Approximate values from a learned model:

We ran ML-HSE06+SOC on the interface of InAsSb (18.75% Sb) with In₀.₄₃₇₅Ga₀.₅₆₂₅As₀.₀₆₂₅P₀.₄₃₇₅Sb₀.₅ (substrate: Zn₀.₁₂₅Cd₀.₈₇₅Se(001)) (remark: this method failed a lab check) and found that its conduction-band offset (second layer minus the first layer) is 0.6 eV.
We ran ML-r2SCAN on orthorhombic Nd₃Er₄Mg₃BiPt₄ in Amm2 and found that its ω_p is 2.4 eV.
We ran an ML model of a dielectric-dependent hybrid+SOC on LaLuO3/BaTiO3 on NdGaO3(001) (remark: this method failed a lab check) and found that its conduction-band offset (second layer minus the first layer) is -3.6 eV.
We ran ML-r2SCAN+rVV10 with HSE06 band edges on F-43m ZnTe(110) on Pnma K2SO4(010) and found that its valence-band offset (film minus the substrate) is 3.4 eV.
We ran ML-HSE06 on an Ir substitutional on Be in monoclinic Ca₅BeO₆ in C2/m (remark: further charges may be stable) and found that its (0/−1) defect level above the top of the valence band is 4.0 eV.
We ran ML-r2SCAN+rVV10 on tetragonal Hf₅Ti₁₁O₃₂ in I4̄m2 and found that its shear elastic modulus is 58 GPa.
When the (0 1 0) face of orthorhombic Cs₅AlSe₄ in Pmn2₁ is calculated with ML-r2SCAN+rVV10, the VBM depth below vacuum is 2.8 eV.
We ran ML-r2SCAN on TaPd3 on O-terminated diamond(111) and found that its interfacial energy per unit area (γ_int) is -3.1 J/m².
When monoclinic Li₂La₃Al₈Fe₁₂Ge₆ in Pm is calculated with ML-r2SCAN (remark: without LO-TO splitting), the top zone-centre optical mode is 398 cm⁻¹.
When the cubic SrZrO₃(100)/BaSnO₃(100) interface, fit 2 is calculated with ML-r2SCAN+rVV10 (remark: this method failed a lab check), the ideal work of separation is 3.0 J/m².
When orthorhombic Mg₂FeIr₆Ru₃ in Pmc2₁ is calculated with ML-r2SCAN, the estimated energy band gap is 0.0 eV.
When the (101̄7) face of rhombohedral TiPd₃C₄ in R3̄m is calculated with ML-r2SCAN, the γ_surf is 1.0 J/m².
When triclinic Be₆Ge₄W₂Se₃O₁₇ in P1̄ is calculated with ML-r2SCAN+rVV10, the estimated energy band gap is 1.3 eV.
We ran ML-r2SCAN on the (1 0 1̄) face of monoclinic strontium disulfide (SrS₂) in C2/c and found that its VBM depth below vacuum is 5.0 eV.
When the (1 0 0) face of tetragonal Li₂PbCl₄ in I4̄2d is calculated with ML-r2SCAN, the VBM depth below vacuum is 7.3 eV.
When the (1 0 0) face of orthorhombic NF₅ in Cmc2₁ is calculated with ML-r2SCAN+rVV10, the γ_surf is 0.0 J/m².
When a neutral missing Se atom in monoclinic AcLaBi₂Se₆ in P2₁ (Se-rich limit) is calculated with ML-r2SCAN, the formation energy is 2.1 eV.
When Mg3Ni20P6 in Fm-3m is calculated with ML-r2SCAN, the orientation-averaged linear expansion coefficient α(300 K) is 12 ppm/°C.
We ran ML-r2SCAN on the (0 0 1) face of tetragonal Co₃Re₂Cd₃ in P4/mmm and found that its workfunction is 3.9 eV.
We ran ML-r2SCAN on cubic TiTc₂Si in Fm3̄m and found that its ω_p is 5.6 eV.
We ran ML-r2SCAN with HSE06 band edges on a PdCoO₂/3C-SiC(110) Schottky contact (remark: this method failed a lab check) and found that its Schottky barrier Φ_n is 0.4 eV.
We ran ML-r2SCAN with HSE06 band edges on Tm on K's site in K5ReO6 in C2/m (remark: further charges may be stable; 4f levels left out) and found that its (+1/0) defect level above the top of the valence band is 3.3 eV.
When non-crystalline Zr₇₇Co₁₆Mo₇ (at.%) is calculated with ML-r2SCAN (remark: a learned potential made the glass), the volumetric mass density is 7.0 g/cm3.
When Ge₁₅Sb₉S₇₆ glass (at.%) is calculated with an ML model of a learned potential, the volumetric mass density is 2.7 g/cm3.
When the (2 0 1) face of monoclinic TlLa₃Te₆ in C2/m is calculated with ML-r2SCAN, the VBM depth below vacuum is 5.3 eV.
When a stack of two V₂S monolayers is calculated with ML-r2SCAN+rVV10 (remark: this method failed a lab check), the W_sep is 0.52 J/m².
When trigonal Ca₃Al₃NbGe₂O₁₄ in P321 is calculated with ML-HSE06, the optical dielectric constant is 3.2.
We ran ML-r2SCAN+rVV10 on the (0 1 0) face of monoclinic BiSbSe₄ in P2/c and found that its VBM depth below vacuum is 5.5 eV.
We ran ML-HSE06 on the (0001) face of rhombohedral calcium arsenate (Ca₃(AsO₄)₂) in R3̄m (from the bulk band edges) and found that its VBM depth below vacuum is 6.0 eV.
When La9SiAg3Ge2Se21 in Cm is calculated with ML-r2SCAN+rVV10, the mean κ_lat at room temperature with no phonon–isotope scattering (r2SCAN phonon BTE) is 0.9 W m⁻¹ K⁻¹.
When triclinic CdZnTeSe in P1̄ is calculated with ML-r2SCAN+rVV10, the effective mass (holes) is 0.6 m_0.
We ran ML-r2SCAN+U on tetragonal Li₂MgVO₄ in I4̄2m and found that its estimated energy band gap is 1.1 eV.